Rough figures, taken from calculations and perturbed at random

## 4H-SiC (P63mc), P on Si's site next to Sc on Si's site
approximate HSE06 results
binding energy, neutral complex from neutral partners: 3.2 eV

## hexagonal GaN, B_Ga-Sc_Ga complex
approximate HSE06 results
binding energy (attraction positive) for B_Ga(+1) + Sc_Ga(0) → B_Ga–Sc_Ga(+1): 0.28 eV

## monoclinic HfO2 (P21/c), substitutional Nb on the Hf site with a single N interstitial as its nearest neighbour
approximate HSE06 results
remark: Nb_Hf–N_i(-3) can rearrange into a lower defect; Nb_Hf–N_i can rearrange into a lower defect; N_i(-3) can rearrange into a lower defect; the host may rearrange around N_i(-3); N_i can rearrange into a lower defect
pair binding energy at total charge -3: 0.16 eV

## α-quartz SiO2 (P3221), nearest-neighbor pair of interstitial F and As on the Si site
approximate HSE06 results
remark: F_i can rearrange into a lower defect
binding energy (positive if they attract) (As_Si(+1) + F_i(0) → As_Si–F_i(+1)): -0.37 eV

## CuAu-I ordered InGaAs2, Si_Ga-Te_As complex, an ordered alloy
approximate HSE06 results
binding energy (Fermi level at mid-gap): -0.64 eV

## β-Si3N4, C on N's site next to P on Si's site
approximate HSE06 results
transition level for 0/-2 relative to the VBM: 4.56 eV

## silicon, As on Si's site next to interstitial C
approximate HSE06 results
pair binding energy at total charge +1: -0.01 eV

## sapphire (Al2O3), Mg_Al-N_O complex
approximate HSE06 results
remark: Mg_Al–N_O(-2) is lower with its parts further apart
binding energy (Fermi level at the conduction band's bottom): -1.01 eV